orthorhombic Mg2Zn6CdS9 (Cmc21) by ML-DFT-r2SCAN (remark: without LO-TO splitting) => highest zone-center phonon frequency 372 cm-1
NaBrO3 (P21/m) by ML-DFT-r2SCAN (remark: without LO-TO splitting) => highest zone-center phonon frequency 844 cm-1
Cs3Cd4F12 (Im-3m) by ML-DFT-r2SCAN (remark: without LO-TO splitting) => highest zone-center phonon frequency 413 cm-1
rhombohedral Mg3Zn15Cd2GaSbO24 (R3) by ML-DFT-r2SCAN (remark: without LO-TO splitting) => highest zone-center phonon frequency 640 cm-1
NpO(PO4) (Pna21) by ML-r2SCAN+U (remark: without LO-TO splitting) => highest zone-center phonon frequency 1167 cm-1
Na2PbGeO4 (P21) by ML-r2SCAN+U (remark: without LO-TO splitting) => highest zone-center phonon frequency 770 cm-1
monoclinic Na3FeS3 (P21/c) by ML-DFT-r2SCAN (remark: without LO-TO splitting) => highest zone-center phonon frequency 382 cm-1
Ba5Mg2Ge4B4O21 (P1) by ML-DFT-r2SCAN (remark: without LO-TO splitting) => highest zone-center phonon frequency 1125 cm-1